Machine-learning estimates, not calculations

{"compound": "tetragonal diplatinum silicide (112) on rhombohedral nickel(II) sulfide (02-21)", "method": "ML-r2SCAN+rVV10", "work of separation [J/m²]": 1.7}
{"compound": "Fm-3m PtSn2(110) on P42/mnm SnO2(110)", "method": "ML-r2SCAN+rVV10", "remark": "this method failed a lab check: work of separation", "work of separation [J/m²]": 0.96}
{"compound": "face-centered cubic actinium(111) on trigonal InSiTe3(0001)", "method": "ML-r2SCAN+rVV10", "remark": "this method failed a lab check: work of separation", "work of separation [J/m²]": 1.6}
{"compound": "cubic strontium oxide (100) on NaCl-type sodium iodide (100)", "method": "ML-r2SCAN+rVV10", "work of separation [J/m²]": 0.34}
{"compound": "cubic lead telluride (110) on monoclinic CuNbO3(110)", "method": "ML-r2SCAN+rVV10", "work of separation [J/m²]": 0.67}
{"compound": "rhombohedral RbHoSe2(10-14) on tin selenide (100) (Pnma)", "method": "ML-r2SCAN+rVV10", "work of separation [J/m²]": 0.52}
{"compound": "monoclinic PbTi3O7(001) on rhombohedral RbLaS2(0001)", "method": "ML-r2SCAN+rVV10", "work of separation [J/m²]": 0.38}
{"compound": "B2 PrCd(100) on cubic SrTl(100)", "method": "ML-r2SCAN+rVV10", "work of separation [J/m²]": 1.68}
{"compound": "orthorhombic Ru4Si3(001) on hexagonal Pt2B(0001)", "method": "ML-r2SCAN+rVV10", "work of separation [J/m²]": 3.73}
{"compound": "anti-ThCr2Si2-type La2BiO2(103) on cubic Co2MnGa(110)", "method": "ML-r2SCAN+rVV10", "work of separation [J/m²]": 1.72}
{"compound": "hexagonal scandium oxysulfide (0001) on orthorhombic CsS(010)", "method": "ML-r2SCAN+rVV10", "work of separation [J/m²]": 0.33}
{"compound": "tetragonal tungsten monoboride (001) on cubic MgAu(110)", "method": "ML-r2SCAN+rVV10", "work of separation [J/m²]": 2.46}
{"compound": "orthorhombic BaCu2S2(001) on chalcopyrite silver gallium telluride (110)", "method": "ML-r2SCAN+rVV10", "work of separation [J/m²]": 0.8}
{"compound": "Fm-3m Cu(111) on Pm-3m KHgF3(110)", "method": "ML-r2SCAN+rVV10", "remark": "this method failed a lab check: work of separation", "work of separation [J/m²]": 1.59}
{"compound": "CrSi2-type tantalum digermanide (10-11) on orthorhombic LaRh(001)", "method": "ML-r2SCAN+rVV10", "work of separation [J/m²]": 2.68}
{"compound": "lead(111)/magnesium oxide (001) interface", "method": "ML-r2SCAN+rVV10", "remark": "this method failed a lab check: a work of adhesion's change between two substrates", "work of separation [J/m²]": 0.43}
{"compound": "orthorhombic platinum silicide (101) on hexagonal tantalum diboride (10-12)", "method": "ML-r2SCAN+rVV10", "work of separation [J/m²]": 3.38}
{"compound": "rhombohedral barium hexafluorostannate (01-12) on tetragonal CuBSe2(110)", "method": "ML-r2SCAN+rVV10", "work of separation [J/m²]": 0.45}
{"compound": "cubic HfW2(100) on tetragonal PdHg(111)", "method": "ML-r2SCAN+rVV10", "work of separation [J/m²]": 4.13}
{"compound": "P-6m2 ZrTe(10-10) on Pnma La2TiO5(001)", "method": "ML-r2SCAN+rVV10", "remark": "this method failed a lab check: work of separation", "work of separation [J/m²]": 0.49}
{"compound": "I4/mmm TiAl3(112) on Cmcm Ca3VN3(100)", "method": "ML-r2SCAN+rVV10", "remark": "this method failed a lab check: work of separation", "work of separation [J/m²]": 1.21}
{"compound": "cubic titanium carbide (100) on cubic Mo3Ga(100)", "method": "ML-r2SCAN+rVV10", "work of separation [J/m²]": 3.11}
{"compound": "CrB-type tantalum monoboride (111) on tetragonal manganese dioxide (100)", "method": "ML-r2SCAN+rVV10", "remark": "this method failed a lab check: work of separation", "work of separation [J/m²]": 3.27}
{"compound": "antifluorite sodium telluride (111) on cubic silicon(111)", "method": "ML-r2SCAN+rVV10", "work of separation [J/m²]": 0.74}